{"formula": "orthorhombic B1 Ce1 Se3", "sg": "Pna2_1", "case": "evaluated at temperature T = 300 K", "xc": "ML-DFT (r2SCAN)", "isotopically pure κph [W m⁻¹ K⁻¹]": 1.05}
{"formula": "RhAsO4", "sg": "Cmcm", "xc": "ML-DFT (r2SCAN)", "r2SCAN-BTE orientationally averaged lattice thermal conductivity at 300 K in the isotopically pure limit [W m⁻¹ K⁻¹]": 28.3}
{"formula": "tetragonal Ag1 Al1 Mg2 Se4", "sg": "I-42m", "xc": "ML-r2SCAN+rVV10", "r2SCAN-BTE orientationally averaged lattice thermal conductivity at 300 K in the isotopically pure limit [W m⁻¹ K⁻¹]": 2.55}
{"formula": "Dy2O2(CN2)", "sg": "P-3m1", "case": "at 300 K", "xc": "ML-DFT (r2SCAN)", "isotopically pure κph [W m⁻¹ K⁻¹]": 9.2}
{"formula": "hexagonal Ba2 Ga1 O3", "sg": "P6_3mc", "case": "evaluated at temperature T = 300 K", "xc": "ML-DFT (r2SCAN)", "isotopically pure κph [W m⁻¹ K⁻¹]": 2.06}
{"formula": "rhombohedral C12H24INaO6", "sg": "R-3", "case": "evaluated at temperature T = 300 K", "xc": "ML-DFT (r2SCAN)", "isotopically pure κph [W m⁻¹ K⁻¹]": 0.96}
{"formula": "orthorhombic scandium orthoniobate", "sg": "Pbcn", "case": "evaluated at temperature T = 300 K", "xc": "ML-r2SCAN+U", "isotopically pure κph [W m⁻¹ K⁻¹]": 6.0}
{"formula": "CaMg2TeO6", "sg": "R3", "case": "at 300 K", "xc": "ML-DFT (r2SCAN)", "isotopically pure κph [W m⁻¹ K⁻¹]": 7.8}